Properties predicted by machine learning:

CaAlSiO4F (space group C2/c), Li on Ca's site by ML-r2SCAN with HSE06 band edges (remark: further charges may be stable) => acceptor ionization energy (0/-) 1.63 eV